Machine-learning estimates for known or invented materials.

At the ML-r2SCANh level, InPF6 (space group R-3m) shows an optical dielectric constant of 2.28.
At the ML-HSE level, Ca2GaSnN3 (space group P21/c) shows an optical dielectric constant of 6.28.
At the ML-HSE level, Li8H12CuK2N12 (space group R-3) shows an optical dielectric constant of 2.96.
At the ML-HSE level, SrAl2(P2O7)2 (space group P-1) shows an optical dielectric constant of 2.55.
According to ML-r²SCAN, BaTc2O8 (space group C2/m) has an optical dielectric constant of 3.18.
At the ML-HSE level, CaLaNb2O3N3 (space group P1) shows an optical dielectric constant of 6.78.
According to ML-HSE, Pb2SmAl3S8 (space group Pn-3m) has an optical dielectric constant of 5.82.
According to ML-HSE, Ra4MgSi2N6 (space group Fddd) has an optical dielectric constant of 5.24.
At the ML-r²SCAN level, Mg4Al3Cd2SbAs2O18 (space group P21/c) shows an optical dielectric constant of 3.45.
At the ML-r²SCAN level, La3Y2ScN6 (space group P3121) shows an optical dielectric constant calculated with r2SCAN of 9.8.
At the ML-HSE level, Ba24Cr7TeO48 (space group Cm) shows an optical dielectric constant of 3.45.
According to ML-r²SCAN, Ta2Be3Al3As2N3O13 (space group P-1) has an optical dielectric constant calculated with r2SCAN of 3.89.
At the ML-HSE level, CdGaAsSe (space group P3m1) shows an optical dielectric constant of 8.5.
According to ML-HSE, AuCu2TaS4 (space group P-42m) has an optical dielectric constant of 5.39.
At the ML-HSE level, La2MgCoS6 (space group P-1) shows an optical dielectric constant of 8.9.
At the ML-r²SCAN level, RbC2N3 (space group Cmc21) shows an optical dielectric constant calculated with r2SCAN of 2.62.
According to ML-B3LYP, La12In3FeO24 (space group P2/c) has an optical dielectric constant of 3.98.
At the ML-r²SCAN level, CsCa(N3)3 (space group C2/c) shows an optical dielectric constant of 2.80.
According to ML-r2SCAN and r2SCAN+rVV10, Sn4Ge2S9O3 (space group Cm) has an optical dielectric constant of 5.24.
At the ML-HSE level, Sr3Ta4O12F2 (space group R-3m) shows an optical dielectric constant of 3.87.
According to ML-r²SCAN, Na2Cu2ZrS4 (space group C2/m) has an optical dielectric constant of 7.73.
According to ML-HSE, BeGa2O4 (space group R-3) has an optical dielectric constant of 3.03.
At the ML-r2SCAN+U and HSE06 level, V4ZnFe4S3O26 (space group I-4) shows an optical dielectric constant of 3.82.
At the ML-r2SCAN and r2SCAN+rVV10 level, Li2SiSe3 (space group Cmc21) shows an optical dielectric constant of 4.71.